Values estimated by a neural network for real and hypothetical materials:

La3CuSnS6 (P-1)
functional: ML-r2SCAN
distance to the next valence band: 0.102 eV

Ca6Ti2In8O21 (Pna21)
functional: ML-r2SCAN
distance to the next valence band: 0.003 eV